Approximate values: calculated results with some random noise added.

For a system consisting of Sc in place of Al or Ga at the interface of AlAs on GaAs(001) (1.56×10¹⁴ per cm²), the approximate HSE06 segregation energy (from the interior of GaAs) is -0.13 eV.
For the Sr_Hf–Cuᵢ pair in monoclinic HfO₂, we find the approximate PBE0 transition level above valence band (0/-1) to be about 3.30 eV.
Our approximate r²SCAN estimate of the upper bound on the migration barrier (in all three dimensions) for iron diffusing interstitially in bulk 2H-WSe₂ (#194, charge state 0, unpaired electrons: 2) is 1.6 eV.
For the binding energy (positive if they attract) (v_O(-2) + H_i(-1) → v_O–H_i(-3)) of a vacancy of O next to interstitial H in hexagonal La2O3 (P-3m1), approximate HSE06 yields about 0.21 eV.
Applied to Br as an interstitial at the interface of Si0.75Ge0.25 on Si(110) (1.19×10¹⁴ per cm²) (remark: another sort of site lies lower; the alloy is an ordered stand-in), approximate r²SCAN gives the segregation energy (from the interior of Si) as about -0.1 eV.
As for S migration by the vacancy mechanism in SnO (P4/nmm, tetragonal, on O's site, paired with a vacancy of O, charge 0) (remark: The lowest form's or the saddle's largest moves, in the smaller cell and then in HSE06, add up to over 0.8 Å, so HSE06's value is less sure), the upper bound on the migration barrier (in all three dimensions) with approximate r²SCAN comes out at about 3.1 eV.
System: the Sn_Hf–Cuᵢ pair in monoclinic HfO₂; functional: approximate HSE06; metastable transition level below conduction band (+1/0): 1.0 eV.
Checked the approximate r²SCAN transition level above valence band (+1/0) for C on Ga's site next to interstitial N in wurtzite GaN (P63mc) and got 0.51 eV.
